Estimated by a model fitted to DFT

According to surrogate r2SCAN+rVV10, Cu$_{3}$Al(100) on CrSb(10-10) has an ideal work of separation (W$_{sep}$) of 1.7 J/m2.

According to surrogate r2SCAN+rVV10, Na(111) on cubic GeTe(100) (remark: this method failed a lab check: work of separation) has an ideal work of separation (W$_{sep}$) of 0.8 J/m2.

According to surrogate r2SCAN+rVV10, YGe$_{3}$(021) on Ir(111) has an ideal work of separation (W$_{sep}$) of 3.6 J/m2.

At the surrogate r2SCAN+rVV10 level, BaS$_{3}$(101) on InPO$_{4}$(010) shows an ideal work of separation (W$_{sep}$) of 0.9 J/m2.

At the surrogate r2SCAN+rVV10 level, Ta$_{4}$N$_{5}$(100) on hexagonal CdS(0001)A (remark: this method failed a lab check: work of separation) shows an ideal work of separation (W$_{sep}$) of 2 J/m2.

At the surrogate r2SCAN+rVV10 level, TaGe$_{2}$(10-11) on Cu$_{3}$Sn(100) shows an ideal work of separation (W$_{sep}$) of 2.2 J/m2.

According to surrogate r2SCAN+rVV10, Cu(111) on KMgF3(110) (cubic perovskite structure) (remark: this method failed a lab check: a work of adhesion's change between two substrates) has a separation work of 0.5 J/m2.

According to surrogate r2SCAN+rVV10, Ir(100) on Ti$_{2}$N(110) has an ideal work of separation (W$_{sep}$) of 6.1 J/m2.

According to surrogate r2SCAN+rVV10, NaInS$_{2}$(10-14) on Cu$_{2}$GeS$_{3}$(010) has an ideal work of separation (W$_{sep}$) of 0.6 J/m2.

At the surrogate r2SCAN+rVV10 level, SrNb$_{4}$O$_{6}$(001) on ScAl$_{3}$(111) shows an ideal work of separation (W$_{sep}$) of 1.2 J/m2.

At the surrogate r2SCAN+rVV10 level, TmIn$_{3}$(110) on Zr$_{2}$N$_{2}$S(0001) (remark: this method failed a lab check: work of separation) shows an ideal work of separation (W$_{sep}$) of 1.4 J/m2.

At the surrogate r2SCAN+rVV10 level, ZnPtF$_{6}$(01-12) on PbO(100) shows an ideal work of separation (W$_{sep}$) of 0.5 J/m2.

At the surrogate r2SCAN+rVV10 level, Ti$_{2}$O(10-10) on Na$_{3}$P(0001) (remark: this method failed a lab check: work of separation) shows an ideal work of separation (W$_{sep}$) of 1.4 J/m2.

At the surrogate r2SCAN+rVV10 level, Pm-3m LaSn3(100) on I41md TaAs(001) shows an ideal work of separation (W$_{sep}$) of 3.3 J/m2.

According to surrogate r2SCAN+rVV10, ZrN(100) on Ag$_{2}$SiS$_{3}$(001) (remark: this method failed a lab check: work of separation) has an ideal work of separation (W$_{sep}$) of 1.1 J/m2.

At the surrogate r2SCAN+rVV10 level, Rh(111) on top of N-terminated tungsten carbide-structured TaN(0001) (remark: this method has passed no lab check, and failed one on pairs that react) shows a separation work of 3.1 J/m2.